| Compound | Symmetry | Case | Method | Remark | Result |
|---|---|---|---|---|---|
| MgSO4 | #62 | gold incorporated on the magnesium sublattice (AuMg) | an ML model of the study of a defect (r2SCAN, against HSE06's band edges) | further charges may be stable | defect's formation energy in mid-gap, under the growth that favours it 1.40 eV |
| HfNbSi2 | #26 | - | ML-DFT (r2SCAN) | - | formation energy -0.72 eV/atom |
| Sr2Ag4Ga5 | Immm | - | ML-DFT (r2SCAN) | - | plasma frequency 4.23 eV |
| CaPt2Zn2(105) slab | #139 | - | ML-r2SCAN+rVV10 | - | work function 3.74 eV |
| ZrPt | P63/mmc | (10-10) surface | ML-RPBE | - | adsorption energy of HCOO by RPBE -3.03 eV |
| Rh3Ni(114) slab | #139 | - | ML-RPBE | - | adsorption energy of O by RPBE 0.45 eV |
| monolayer PtS2 on Cu(111) | - | - | ML-r2SCAN+rVV10 with HSE06 band edges | this method failed a lab check | electron barrier 1.02 eV |
| Ti2NiZn3 | #191 | - | ML-DFT (r2SCAN) | - | plasma frequency 3.22 eV |
| Ge3N4 (10-10)/Cu2CdGeTe4 (110) | - | - | ML-r2SCAN+rVV10 with HSE06 band edges | - | valence offset (film less substrate) -1.40 eV |
| NaSrHgAlS4 | #7 | - | ML-DFT (r2SCAN) | - | electronic permittivity by r2SCAN 4.76 |
| Sr4Ta2S9 | #165 | - | ML-r2SCANh | without LO-TO splitting | highest zone-center phonon frequency 395 cm-1 |
| amorphous B67Ba24Al9 oxide | - | - | ML-r2SCAN+rVV10 | a learned potential made the glass | formation energy -2.84 eV/atom |
| CaSiP2 | #15 | - | ML-DFT (r2SCAN) | - | formation energy -0.80 eV/atom |
| SrTi0.25Hf0.75O3/PbZrO3 heterostructure grown on Ba0.5Sr0.5HfO3(001) | - | - | an ML model of a dielectric-dependent hybrid with spin–orbit coupling | this method failed a lab check | electron barrier from the first layer into the second -0.26 eV |
| amorphous Sr70Si30 oxynitride with 29% N | - | - | ML-DFT (r2SCAN) | a learned potential made the glass | formation energy -2.42 eV/atom |
| scheelite ZrGeO4 | - | nitrogen incorporated on the oxygen sublattice (NO) | ML-r2SCAN with HSE06 band edges | further charges may be stable | transition level above valence band (0/-1) 2.37 eV |
| Ba3B2Se6 | #15 | - | ML-hybrid DFT (HSE06) | - | estimated band gap 2.74 eV |
| Sr0.51Si0.43Ti0.06O0.86N0.42 glass | - | - | ML-DFT (r2SCAN) | a learned potential made the glass | formation energy -2.52 eV/atom |
| MgCd2V2O8 | #14 | temperature: 300 | ML-DFT (r2SCAN) | - | mean lattice thermal conductivity with one isotope of each element at 300 K by the Boltzmann equation in r2SCAN 1.12 W/(m K) |
| amorphous B0.6Mg0.4O1.11N0.12 on Si | - | - | ML-r2SCAN with hybrid band edges | a learned potential made the glass; this method failed a lab check | electron barrier 2.51 eV |
| TlAg(SO4)2 | #12 | - | ML-hybrid DFT (HSE06) | - | static dielectric constant 9.8 |
| Mg2LaCd4 | I4/mmm | - | ML-DFT (r2SCAN) | - | shear modulus 24.5 GPa |
| ScO5 | P21/m | - | ML-DFT (r2SCAN) | - | bulk modulus 45.0 GPa |
| Sr2BiScO6 | #225 | - | ML-DFT (r2SCAN) | - | estimated band gap 2.75 eV |